Estimated by a model fitted to DFT

Ni2B(101) (I4/mcm)/W(100) (Pm-3n) interface; surrogate r²SCAN+rVV10; ideal work of separation 5.43 J/m^2
Fm-3m CoSi2(110) on P42/mnm CoGa3(100); surrogate r²SCAN+rVV10; ideal work of separation 2.58 J/m^2
PtGe2(010) (Pnnm)/W(110) (Im-3m) interface; surrogate r²SCAN+rVV10; ideal work of separation 3.58 J/m^2
RbBr(100) (Fm-3m)/MgSb2O6(001) (P4_2/mnm) interface; surrogate r²SCAN+rVV10; ideal work of separation 0.82 J/m^2
Al(111) on a scheelite-structured BaWO4(001) substrate; surrogate r²SCAN+rVV10 (remark: this method failed a lab check: a work of adhesion's change between two substrates); ideal work of separation 0.58 J/m^2
KErS2(0001) (R-3m)/Rb2TeCl6(111) (Fm-3m) interface; surrogate r²SCAN+rVV10; ideal work of separation 0.32 J/m^2
CoAl(110) on a ZrO2-terminated cubic perovskite-structured BaZrO3(001) substrate; surrogate r²SCAN+rVV10 (remark: this method failed a lab check: a work of adhesion's change between two substrates); ideal work of separation 1.25 J/m^2
ScRh3(111) (Pm-3m)/LaSb(100) (Fm-3m) interface; surrogate r²SCAN+rVV10; ideal work of separation 2.37 J/m^2